A machine-learned model estimated all of the following values to approximate the stated functional; they are not calculations or measurements. Some random noise has been added.

Going by estimated HSE06, the trap binding energy (last interstitial only, all species neutral, positive if trapped) for one H atom in an interstitial position held at the vacancy-centred Se4V cluster in germanium should be 0.3 eV.
Density functional theory with estimated HSE06 puts the defect-pair binding energy (all species neutral, positive for attraction) for the 1NN complex of N substituting for Ge with the Pd_Ge substitutional defect in germanium at 1.34 eV.
Entry for a single Sn atom replacing Ge with an extra N atom between lattice sites as its nearest neighbour in Ge (Fd-3m): estimated HSE06 defect-pair binding energy (all species neutral, positive for attraction) = 0.6 eV.
If estimated HSE06 is used for interstitial vanadium added to a monovacancy with three Se substituted in its first shell in silicon, the resulting sequential binding energy (energy with which the preformed neutral cluster holds one further neutral interstitial) is 1.1 eV.
For the defect-pair binding energy (all species neutral, positive for attraction) of an extra Sc atom between lattice sites immediately neighbouring an extra Mo atom between lattice sites in silicon, estimated HSE06 yields about 1.2 eV.
For reference, the estimated HSE06 cumulative binding energy for the BGaV complex in Ge (Fd-3m) (remark: all defects neutral) is 1.0 eV.
[estimated HSE06] The binding energy for silicon containing an extra Pd atom between lattice sites and Sb on a host lattice site as nearest neighbours (remark: all defects neutral) is 0.32 eV.
The short answer is that the estimated HSE06 full dissociation energy (cost of separating the cluster into a vacancy and individual dopants, all neutral) for a vacancy decorated with one Te and three N on adjacent substitutional sites in germanium is 7.8 eV.
The table lists the estimated HSE06 total association energy (energy released when the vacancy and all dopants come together, all species neutral) for the AlBV cluster in germanium as 1.0 eV.
For a dopant-vacancy complex of composition S3V in Ge (Fd-3m), estimated HSE06 gives the overall cluster binding energy (all species neutral, positive when more stable than the fully separated parts) as 6.8 eV.
